Calculated results with some random noise added

Formula, Symmetry, Case, Method, Remark, Result
zinc-blende GaAs, -, Ga on As's site next to In on Ga's site, approximate HSE06, -, thermodynamic charge transition level (0/-1) from the valence band 0.28 eV
wurtzite GaN, -, Cd substituting for Ga as a nearest neighbour of the B-on-Ga substitution, approximate HSE06, -, transition level above valence band (+1/0) 0.28 eV
monoclinic HfO2, P21/c, 1NN complex of Sr substituting for Hf with Lu on the Hf sublattice, approximate HSE06, the host may rearrange around Lu_Hf–Sr_Hf(0); the host may rearrange around Lu_Hf–Sr_Hf(-1), position of the 0/-1 level above the VBM 0.86 eV
bixbyite Y2O3, -, Zr_Y-H_i complex, approximate HSE06, -, transition level above valence band (0/-1) 5.27 eV